Machine-learning estimates (not calculations):

Compound & Space group & Case & Method & Remark & Result \\
\hline
BaZnTe2O7 & Ama2 & N on O's site & ML-r2SCAN with HSE06 band edges & further charges may be stable & (0/-) defect level above the top of the valence band 1.85 eV \\
La$_4$Si$_2$PO$_8$Cl & Pnma & - & ML-r2SCAN+rVV10 & - & formation energy from the elements -3.35 eV per atom \\
Rh5Mo & Cmmm & - & ML-r2SCAN meta-GGA & - & formation energy from the elements -0.15 eV per atom \\
CoSn$_2$ deposited on Cd$_2$SeTe(001) & - & - & ML-r2SCAN meta-GGA & - & interface energy 0.47 J/m^2 \\
TiPtZn & Cmcm & (100) surface & ML-r2SCAN meta-GGA & - & electron work function 4.39 eV \\
GaB$_{26}$As$_{27}$ & F$\bar{4}$3m & - & ML-r2SCAN meta-GGA & - & electronic part of the relative permittivity at the r²SCAN level 9.7 \\
Ni$_2$Zr$_5$Th & P2$_1$/m & - & ML-r2SCAN meta-GGA & - & formation energy from the elements -0.16 eV per atom \\
CoCaSi$_2$O$_6$ & C2/c & (021) surface plane & ML-r2SCAN+U & - & ionisation energy 5.65 eV \\
W$_2$Sc$_5$Pd$_2$N$_6$ & R3m & (0001) surface plane & ML-RPBE & - & *NH$_2$ adsorption energy ΔE from RPBE 0.37 eV \\
SnSc$_{17}$B$_{36}$ & R$\bar{3}$m & - & ML-DFT (PBEsol) & - & electron-phonon resistivity at 300 K 13.1 μΩ·cm \\
In$_2$Au$_2$Cs & C2/m & neutral indium vacancy, In-rich regime & ML-r2SCAN+rVV10 & - & formation energy E$_f$ 1.05 eV \\
RhPd$_8$Sc$_3$ & R$\bar{3}$m & - & ML-r2SCAN meta-GGA & - & plasma energy ħω_p 3.46 eV \\